Machine-learning estimates, not calculations

crystal; space group; system; functional; result
bixbyite indium oxide; -; As-O pair (As_O–O_i); ML-estimated DFT-HSE06; binding energy (positive if they attract) (Fermi level at the host's own trapped hole's level) 0.37 eV
monoclinic hafnium oxide; P21/c; Y-O pair (Y_Hf–O_i); estimated DFT-HSE06; binding energy (positive if they attract) (Y_Hf(0) + O_i(+2) → Y_Hf–O_i(+2)) 0.72 eV
4H-SiC; P63mc; B on Si's site next to In on Si's site; estimated DFT-HSE06; binding energy (positive if they attract) (Fermi level at the conduction band's bottom) -0.32 eV
silicon; -; In-Mo pair (In_Si–Mo_Si); estimated DFT-HSE06; binding energy (positive if they attract) (Fermi level at mid-gap) 1.3 eV
IGZO; P2/m; La-Cr pair (La_In–Cr_i), ordered alloy structure; estimated DFT-HSE06; binding energy (positive if they attract) (between neutral defects) 0.23 eV
gallium arsenide; -; S-Li pair (S_As–Li_i); surrogate DFT-HSE06; binding energy (positive if they attract) (Fermi level at the conduction band's bottom) -0.03 eV
gallium nitride; -; Al-Ta pair (Al_Ga–Ta_Ga); ML-DFT-HSE06; binding energy (positive if they attract) (Fermi level at mid-gap) 0 eV
monoclinic ZrO2; P21/c; As on Zr's site next to C on O's site; ML-estimated DFT-HSE06; binding energy (positive if they attract) (between neutral defects) 2.82 eV
aluminum nitride; -; Fe-Al pair (Fe_Al–Al_i); ML-predicted DFT-HSE06; binding energy (positive if they attract) (Fermi level at the conduction band's bottom) 1.48 eV